Estimated by a model fitted to DFT

formula & functional & remark & ideal work of separation (W$_{sep}$) [J/m^2] \\
\hline
CuAl(001) (C2/m) on a ThOSe(001) (P4/nmm) substrate & estimated r2SCAN+rVV10 & this method failed a lab check: work of separation & 0.9 \\
La$_{2}$O$_{2}$S(01$\bar{1}$1) (P$\bar{3}$m1) on a BaS(100) (Fm$\bar{3}$m) substrate & estimated r2SCAN+rVV10 & - & 0.5 \\
Fm-3m ZrO2(110) on P-31m CaSb2O6(10-12) & estimated r2SCAN+rVV10 & - & 1.8 \\
Hf$_{2}$Ge(112) (I4/mcm) on a GaN(10$\bar{1}$0) (P6$_{3}$mc) substrate & estimated r2SCAN+rVV10 & this method failed a lab check: work of separation & 3.2 \\
Ca(100) (Fm$\bar{3}$m) on a LaGa$_{2}$(10$\bar{1}$1) (P6/mmm) substrate & estimated r2SCAN+rVV10 & - & 1.5 \\
Ti$_{2}$N(110) (P4$_{2}$/mnm) on a Tc(0001) (P6$_{3}$/mmc) substrate & estimated r2SCAN+rVV10 & - & 4.5 \\
MgTiO$_{3}$(01$\bar{1}$2) (R$\bar{3}$) on an AlGa$_{3}$N$_{4}$(010) (Cm) [wurtzite (11-20)] substrate & estimated r2SCAN+rVV10 & - & 2.7 \\
Cmcm BaPd(010) on I41md TaAs(101) & estimated r2SCAN+rVV10 & - & 1.7 \\
LiF(100) (Fm$\bar{3}$m) on a Ca$_{4}$P$_{2}$O(001) (I4/mmm) substrate & estimated r2SCAN+rVV10 & - & 0.5 \\
TaAs$_{2}$(20$\bar{1}$) (C2/m) on a Co$_{2}$MnGa(110) (Fm$\bar{3}$m) substrate & estimated r2SCAN+rVV10 & - & 2.7 \\
BaBiO$_{3}$(111) (C2/m) on a RuTe$_{2}$(110) (Pa$\bar{3}$) substrate & estimated r2SCAN+rVV10 & - & 1.5 \\
Cmcm Pd3Te2(010) on I4/mcm Ni2B(101) & estimated r2SCAN+rVV10 & - & 2.7 \\